Approximate values from a learned model for possibly hypothetical materials (not simulated directly)

According to ML-r2SCAN+rVV10, monoclinic AsBaCd$_2$I$_3$ (space group No. 6) has a hole effective mass of 0.59 m₀. At the ML-r2SCAN+rVV10 with HSE06 band edges level, a cubic Fe(110)/zinc-blende ZnTe(110) stack, coincidence cell 2 (remark: this method failed a lab check) shows an n-SBH of 0.71 eV.